Surrogate-model predictions (not simulated directly)

an ML model of the study of a defect (r²SCAN+rVV10, against HSE06's band edges) predicts that a Zr-for-Bi substitution in triclinic ordered Bi₂Se₂.₆₂₅S₀.₃₇₅ (P1̄) (remark: further charges may be stable) has a defect formation energy at mid-gap under the most favorable growth conditions of 0.41 eV.
ML-r²SCAN+rVV10 predicts that CsAgMgS2 (Cmme) has an electron band mass of 0.46 m_0.
ML-DFT-PBEsol gives the (001) surface of Ti4V2In2Ge4Rh3 (C2/c) a surface energy per unit area of 1.69 J/m².
ML-r²SCAN+rVV10, quasi-harmonic to first order gives monoclinic InGa₂As₃ (Cc) an α_V/3 at 300 K (r2SCAN) of 5.8 ×10⁻⁶ K⁻¹.
ML-DFT-r2SCAN gives orthorhombic Li₃TlIn₂O₆ (Pcca) an electron band mass of 0.36 m_0.
ML-DFT-r2SCAN predicts that orthorhombic SrGe₃ (Cmcm) has a mean linear CTE at 300 K of 19.8 ×10⁻⁶ K⁻¹.
ML-HSE06 + spin-orbit coupling predicts that the Ga₀.₀₆₂₅In₀.₉₃₇₅P/In₀.₁₈₇₅Al₀.₃₁₂₅Ga₀.₅Sb heterojunction, (001) orientation, at the in-plane lattice constant of GaSb (remark: this method failed a lab check) has a band offset VBM(In₀.₉₃₇₅Ga₀.₀₆₂₅P) − VBM(In₀.₁₈₇₅Al₀.₃₁₂₅Ga₀.₅Sb) of -0.74 eV.
ML-r²SCAN+rVV10 with HSE06 band edges gives the interface between CuAu(101) and rock salt-structured KCl(110) a barrier height Φ_Bn of 2.98 eV.
ML-DFT-PBEsol predicts that tetragonal Th₈Al₄H₁₁ (P4̄2m) has a shear modulus μ of 41.7 GPa.
ML-r²SCAN+rVV10 with HSE06 band edges predicts that a Te-for-Sb substitution in alpha-Mg₃Sb₂ (in the growth environment that most promotes this defect) (remark: further charges may be stable) has a midgap formation energy of 0.14 eV.
ML-DFT-r2SCAN gives hexagonal Tb₁₀Sc₂Zn₇Rh₁₃ (P6₃/m) an enthalpy of formation of -0.80 eV atom⁻¹.
ML-r²SCAN+rVV10 gives amorphous Si72Sr14Al14 oxynitride with 72% N (remark: a learned potential made the glass) a formation energy per atom (E_form) of -1.67 eV atom⁻¹.